# Predictions of a model fitted to DFT (not calculations)

When Hf2AsSb2 in R-3m is calculated with ML-r2SCAN+rVV10, the absorption of a small sphere in water (700 to 1350 nm) is 6.05 μm²/μm³. When trigonal HgNi2S3 in P-3m1 is calculated with ML-r²SCAN, the absorption of a small sphere in water (700 to 1350 nm) is 5.60 μm²/μm³. We ran ML-r²SCAN on MnGaNiIr in F-43m and found that its absorption of a small sphere in water (700 to 1350 nm) is 6.52 μm²/μm³. We ran ML-r²SCAN on trigonal ZrNb3As2P2 in P3m1 and found that its absorption of a small sphere in water (700 to 1350 nm) is 4.96 μm²/μm³. When monoclinic Ti3Cu10SnRh in Cm is calculated with ML-r²SCAN, the absorption of a small sphere in water (700 to 1350 nm) is 4.01 μm²/μm³. We ran ML-r²SCAN on monoclinic AgMg3In2 in C2/m and found that its absorption of a small sphere in water (700 to 1350 nm) is 2.08 μm²/μm³. We ran ML-r2SCAN+rVV10 on monoclinic Ra2Al3Bi2 in C2/m and found that its absorption of a small sphere in water (700 to 1350 nm) is 5.10 μm²/μm³. We ran ML-r²SCAN on Nb2RuGa3 in P63/mmc and found that its absorption of a small sphere in water (700 to 1350 nm) is 4.73 μm²/μm³. When Rh2Ge3 in P63/mmc is calculated with ML-r²SCAN, the absorption of a small sphere in water (700 to 1350 nm) is 5.87 μm²/μm³. When La2Co4As7Ru8 in P3m1 is calculated with ML-r²SCAN, the absorption of a small sphere in water (700 to 1350 nm) is 3.90 μm²/μm³. We ran ML-r²SCAN on rhombohedral La6O in R-3 and found that its absorption of a small sphere in water (700 to 1350 nm) is 3.85 μm²/μm³. When tetragonal Ca2MgAl9 in P4/mmm is calculated with ML-r²SCAN, the absorption of a small sphere in water (700 to 1350 nm) is 2.63 μm²/μm³. We ran ML-r²SCAN on tetragonal ZnMnAl4 in I4/mcm and found that its absorption of a small sphere in water (700 to 1350 nm) is 3.39 μm²/μm³. When orthorhombic Y2Co2In in Immm is calculated with ML-r²SCAN, the absorption of a small sphere in water (700 to 1350 nm) is 5.39 μm²/μm³. We ran ML-r²SCAN on ScMn4Sn2Ge4 in I-42m and found that its absorption of a small sphere in water (700 to 1350 nm) is 4.34 μm²/μm³. We ran ML-r²SCAN on trigonal In3Ga8Sn in P3m1 and found that its absorption of a small sphere in water (700 to 1350 nm) is 0.787 μm²/μm³.